Machine-learning estimates, not calculations

P4/nmm PaAs2(001) on R-3m PdCoO2(0001) | surrogate r2SCAN+rVV10 | ideal work of separation: 3.95 J m⁻²